Zr (0001) contact to BaMoO₄ (001) by ML-r2SCAN+rVV10 with HSE06 band edges (remark: this method failed a lab check) → n-type Schottky barrier 0.67 eV
Fm-3m TiN(100) on P63mc AlP(11-20) by ML-r2SCAN+rVV10 with HSE06 band edges (remark: this method failed a lab check) → n-type Schottky barrier 0.97 eV
ZrSiS (001) contact to WO₃ (001) by ML-r2SCAN+rVV10 with HSE06 band edges (remark: this method failed a lab check) → n-type Schottky barrier -0.51 eV
Ag₃Sn (001) contact to Ca₂PI (0001) by ML-r2SCAN+rVV10 with HSE06 band edges (remark: this method failed a lab check) → n-type Schottky barrier 0.96 eV
Al (100) contact to CaMoO₄ (001) by ML-r2SCAN+rVV10 with HSE06 band edges (remark: this method failed a lab check) → n-type Schottky barrier 0.33 eV
TiB₂ (10-11) contact to rhombohedral MoS₂ (0001) by ML-r2SCAN+rVV10 with HSE06 band edges (remark: this method failed a lab check) → n-type Schottky barrier 0.49 eV
P63/mmc Mg(10-11) on P63mc AlN(11-20) by ML-r2SCAN+rVV10 with HSE06 band edges (remark: this method failed a lab check) → n-type Schottky barrier 2.57 eV
FeSn (0001) contact to hexagonal BN (0001) by ML-r2SCAN+rVV10 with HSE06 band edges (remark: this method failed a lab check) → n-type Schottky barrier 3.01 eV
TiGa₃ (112) contact to Sc₄C₃ (100) by ML-r2SCAN+rVV10 with HSE06 band edges (remark: this method failed a lab check) → n-type Schottky barrier 0.68 eV
Hf₂S (10-12) contact to PbS (100) by ML-r2SCAN+rVV10 with HSE06 band edges (remark: this method failed a lab check) → n-type Schottky barrier 0.07 eV
Hf (0001) contact to cubic La₂O₃ (110) by ML-r2SCAN+rVV10 with HSE06 band edges (remark: this method failed a lab check) → n-type Schottky barrier 0.82 eV
Ca (111) contact to La₂SiO₅ (10-1) by ML-r2SCAN+rVV10 with HSE06 band edges (remark: this method failed a lab check) → n-type Schottky barrier 1.25 eV